These calculated values have been blurred a little, so none is exact

At the approximate hybrid DFT (HSE06) level, H_i–W_In in bixbyite indium sesquioxide (space group No. 206) shows an E(3+/4+) - E_VBM of 2.65 eV.

At the approximate hybrid DFT (HSE06) level, H_i–Mg_Hf in o-hafnium dioxide (space group No. 29) (remark: the host may rearrange around Mg_Hf–H_i(+1)) shows an E(−/+) - E_VBM of 0.81 eV.